Neural-network predictions for real and hypothetical materials (not first-principles results):

According to ML-r2SCAN, Ag2Mg2AsO6 in C2/m has an estimated band-gap energy of 0.00 eV.
According to ML-r2SCAN with HSE06 band edges, zinc oxide (0001) contacted by niobium-germanium (remark: this method failed a lab check) has an n-type SBH of -0.58 eV.
According to ML-r2SCAN, melt-quenched amorphous PbTe (atomic ratio Pb:Te = 19:81) (remark: a learned potential made the glass) has a static dielectric constant of 41.3.
According to ML-r2SCAN+rVV10, amorphous P42Si38Ni20 oxide (remark: a learned potential made the glass) has a dens. of 2.68 g/cm3.
According to ML-r2SCAN, zinc dissolved at low concentration in body-centered cubic Ta has a solution energy referenced to the solute's elemental chemical potential of 0.28 eV.
At the ML-r2SCAN level, amorphous Co81Zr11Ni8 (remark: a learned potential made the glass; the modulus is about 15% above a fully relaxed glass's) shows a tensile modulus of 145 GPa.
At the ML-r2SCAN level, Ti₂Ga₆Ge₃Au₃ in Fdd2 shows an estimated band-gap energy of 0.00 eV.
At the ML-r2SCAN with hybrid band edges level, a-Pr₀.₅Ga₀.₅O₀.₉₁N₀.₃₉ on a 1L tungsten disulfide substrate (remark: a learned potential made the glass; this method failed a lab check; 4f levels left out) shows a conduction band discontinuity ΔEc (positive if higher in Pr₀.₅Ga₀.₅O₀.₉₁N₀.₃₉) of 1.98 eV.
At the ML-r2SCAN level, Ba2ErNb4Bi3O18 in Cmc21 shows a hole mass of 5.3 m₀.
At the ML-r2SCAN level, Sc10Mn7Cr7TcC18 in Pbam shows a formation enthalpy of -0.38 eV atom⁻¹.
At the ML-r2SCAN level, RhCr₂Ag₂S₆ in C2/m (remark: without LO-TO splitting) shows a highest Γ-point phonon frequency of 387 cm^-1.
At the ML-PBEsol + spin-orbit coupling level, YbRu3B2 in P6/mmm shows a resistivity ρ at 300 K of 37.0 uOhm cm.
According to ML-r2SCAN, Pt₅NiGa₆ in Cmmm has a bare plasma frequency ωpl of 6.64 eV.
At the ML-PBEsol level, the (101̄2) surface plane of Hf₃N₂ in P3̄m1 shows a surface formation energy of 2.05 J/m^2.
According to ML-HSE06, amorphous Ge29Sb13Zn30Te28 (remark: a learned potential made the glass) has an estimated band gap Eg excluding band-tail states of 1.61 eV.
At the ML-r2SCAN level, the interface between largely disordered ScTc and a-Al₂O₃ (remark: a learned potential made the glass) shows an ideal work of separation with unrelaxed surfaces of 4.43 J/m^2.
At the ML-r2SCAN level, YBaIO₆ in P312 shows a high-frequency dielectric constant ε∞ of 3.20.
At the ML-PBEsol level, YMn2Ga2C in P4/mmm shows an estimated band-gap energy of 0.00 eV.
According to ML-r2SCAN, the (101̄4) surface plane of Mg₂AcSi₃Sb₃P₄ in R3 (from the bulk band edges) has an ionisation energy of 4.89 eV.
At the ML-r2SCAN level, the (201̄) surface plane of Be₂Cd₃Se₅ in P2₁ shows a surface formation energy of 0.36 J/m^2.
At the ML-r2SCAN+rVV10 level, the (100) surface plane of CdLiNaGeTe₄ in I4̄ shows a surface formation energy of 0.38 J/m^2.
According to ML-r2SCAN+rVV10, Pmmn TaNi₃(010)/F4̄3m indium phosphide (110) (remark: this method failed a lab check) has an interface separation energy of 3.13 J/m^2.
According to ML-r2SCAN+rVV10, the (101̄0) surface plane of Nb₃FeSe₈ in P3̄m1 has a surface formation energy of 0.52 J/m^2.
According to ML-r2SCAN+rVV10, Pd(001) on LiCl(110) (rock salt structure) (remark: this method failed a lab check) has a work of interfacial separation per unit area of 0.78 J/m^2.